Predictions of a model fitted to DFT for possibly hypothetical materials (not first-principles results):

Calculations on the interface of InAs with ZnSSe (93.75% Se) on Ge(110) with ML-HSE06+SOC (remark: this method failed a lab check) yield a hole barrier from the first layer into the second of 1.37 eV.